* RuAuTe4 [P2/m]: ML-r²SCAN+rVV10 bulk modulus B 54 GPa
* monoclinic V2U2CuAgO12 [P21/c]: ML-r²SCAN+rVV10 bulk modulus B 50 GPa
* orthorhombic MgCuSiNiRh2 [Imma]: ML-r²SCAN bulk modulus B 179 GPa
* hexagonal Pt3Zr [P63/mmc]: ML-r²SCAN bulk modulus B 242 GPa